Task: estimate the ML-DFT (r2SCAN) result for ZrNiZnIn [F-43m].
Answer: absorption of a small sphere in water (400 to 700 nm) 11.2 μm²/μm³

Q: What does ML-DFT (r2SCAN) give for Sc₈Mn₄₈AlGe₇ [P4/mmm]?
A: The largest atomic moment is 3.9 μB.

Q: What does ML-DFT (r2SCAN) give for Sc2C [R-3m]?
A: The permittivity at 633 nm (ε2) is 11.5.

Task: estimate the ML-DFT (r2SCAN) result for Sc₃Cu₄Mg [P4/mmm].
Answer: mean sound speed 3.19 km/s

Task: estimate the ML-DFT (r2SCAN) result for Li₂TiWO₆ [P3].
Answer: widest phonon gap 72 cm-1

Task: estimate the ML-r2SCAN with HSE06 band edges result for S on P's site in MgBeSn2P4 [I-4] (in the growth that favours it most) (remark: further charges may be stable).
Answer: formation energy with Fermi level at valence band top (charge -1) 3.16 eV

Task: estimate the ML-r2SCAN+U result for Y₂V₂O₇ [Fd-3m].
Answer: vibrational free energy (100 K) 60.9 meV/atom

Q: What does ML-hybrid DFT (HSE06) give for I on Se's site in BeSe [F-43m] (remark: further charges may be stable)?
A: The transition level below conduction band (0/-1) is 0.01 eV.

Task: estimate the ML-r2SCAN+rVV10 result for In₁₄Bi₁₅PdPb₂₁ [Pnma].
Answer: permittivity at 633 nm (ε2) 32.1

Q: What does ML-DFT (r2SCAN) give for Yb4Ni2C5 [Pmm2]?
A: The cohesive energy is 5.45 eV/atom.

Task: estimate the ML-r2SCAN+U+rVV10 result for Cr2H36C3I14N9 [P-3].
Answer: distance to the next valence band of its spin 0.029 eV

Q: What does ML-DFT (r2SCAN) give for CrB₄ [Immm]?
A: The colour CIELAB (L*) is 72.9.

Task: estimate the ML-DFT (r2SCAN) result for Mg₃RhRu₂Si₃ [P-62m].
Answer: interband ε2 (0.75 eV) 34.5

Q: What does ML-DFT (r2SCAN) give for Zr6Rh5Pt [Pbcn]?
A: The lowest plasma frequency is 3.51 eV.

Q: What does ML-DFT (r2SCAN) give for Ca₂Zr₅Ga₂As₃ [P-42₁c]?
A: The permittivity at 633 nm (ε2) is 15.3.

Q: What does ML-DFT (r2SCAN) give for ordered In₀.₂₅Al₀.₇₅P [P-43m]?
A: The size of hydrostatic d is 0.00 pC/N.